Q: What does ML-DFT-r2SCAN give for GaPtPd2 (space group Fmmm)?
A: The formation enthalpy is -0.48 eV/atom.